# A fitted model's guesses for possibly hypothetical materials

Calculations on a (100)-oriented surface of tetragonal V4CeO12 (space group I4_1/acd) with ML-r2SCAN meta-GGA yield an ionization energy of 8.5 eV. With ML-r2SCAN+rVV10, we obtain for a (110)-oriented surface of orthorhombic GaCaF5 (space group Cmcm) an ionization energy of 9.1 eV. With ML-r2SCAN meta-GGA, we obtain for a (110)-oriented surface of orthorhombic Al4ZnBe3As4Te4 (space group P222_1) an ionization energy of 5.5 eV. Calculations on a (001)-oriented surface of triclinic CaLi8SrC6N12 (space group P1) with ML-r2SCAN meta-GGA yield an ionization energy of 4.8 eV. Calculations on a (10-11)-oriented surface of hexagonal GaBiO3 (space group P6_3/mmc) with ML-r2SCAN meta-GGA yield an ionization energy of 5.3 eV. Calculations on a (100)-oriented surface of triclinic Zn8Cd7CaSe8S8 (space group P1) with ML-r2SCAN meta-GGA yield an ionization energy of 6.1 eV. Calculations on the (10-14) surface of K3ScSb2As6P2 (space group R-3c) with ML-r2SCAN+rVV10 yield an ionization energy of 3.8 eV. Calculations on a (010)-oriented surface of monoclinic Nb3BiNa11CsO16 (space group Cm) with ML-r2SCAN meta-GGA yield an ionization energy of 4.0 eV. Calculations on a (110)-oriented surface of monoclinic SnAuSrF7 (space group P2/m) with ML-r2SCAN meta-GGA yield an ionization energy of 6.6 eV. Calculations on a (112)-oriented surface of monoclinic NiY2GeO6 (space group P2_1/c) with ML-r2SCAN+U yield an ionization energy of 6.3 eV. Calculations on a (001)-oriented surface of monoclinic Zn2CdBeSb4 (space group P2_1) with ML-r2SCAN meta-GGA yield an ionization energy of 4.6 eV. With ML-r2SCAN meta-GGA, we obtain for a (11-20)-oriented surface of rhombohedral AlInAg2O4 (space group R-3m) an ionization energy of 5.3 eV.